Estimated by a model fitted to DFT

At the surrogate r2SCAN level, Mn migration by the interstitial mechanism in ZnTe (F-43m) (zinc-blende, charge +1) shows an activation energy for migration of 0.45 eV. At the ML-r2SCAN level, Sb(Ni) diffusing via V(Ni) in NiSi (Pnma) (orthorhombic) shows a migration enthalpy of 2.4 eV. At the estimated HSE06 level, a nearest-neighbor pair of a Ga_Sb substitution and an Al_Ga substitution in zinc-blende GaSb (remark: shallow levels aren't counted) shows a transition level for -1/-2 relative to the VBM of 0.31 eV. At the ML-HSE06 level, the Fe_i-O_i pair in silicon shows a binding energy for Fe_i(+1) + O_i(0) → Fe_i–O_i(+1) of 0.44 eV.